We used a machine-learned model to estimate what the named method would give for every value below; these are not calculations or measurements. Some random noise has been added.

Based on ML-r2SCAN, the segregation energy (minimum dopant energy over interface sites minus its energy within the semiconductor) for RhBi on Si(001) with O at an interstitial site at the interface (remark: an idealized interface) is estimated at -0.49 eV.
For substitutional N on the Si site sitting between the amorphous Sc0.6La0.4O1.5 film and the Si(001) surface (remark: an idealized interface; a learned potential made the glass), the segregation energy (energy change on moving the dopant from inside the semiconductor to its most stable interface site) expected from ML-r2SCAN is about -1.1 eV.
[ML-r2SCAN] The segregation energy for an extra H atom between lattice sites at the Y2Au/SiGe(110) interface (remark: an idealized interface) is -2.1 eV.
For the VPt2/Si(110) heterointerface hosting interstitial Na (remark: an idealized interface), the interface segregation energy (referenced to the dopant inside the semiconductor, negative if the best interface site attracts it) expected from ML-r2SCAN is -2.2 eV.
The ML-r2SCAN result for the energy of segregation (dopant at the optimal interface site minus dopant in the semiconductor) of the RhSb/Si(001) heterointerface hosting one Ni atom in an interstitial position (remark: an idealized interface) is -1.4 eV.
ML-r2SCAN predicts the dopant segregation energy (positive if the dopant prefers the semiconductor interior to every interface site) for S on a host lattice site at the interface of Ge(111) with an overlayer of V3Pt (remark: an idealized interface) to be about -2.42 eV.
